Machine-learning estimates, not calculations

compound & functional & remark & ideal work of separation [J/m²] \\
\hline
R32 Ni3S2(01-12) on Fm-3m LiBr(100) & estimated r2SCAN+rVV10 & this method failed a lab check: work of separation & 0.6 \\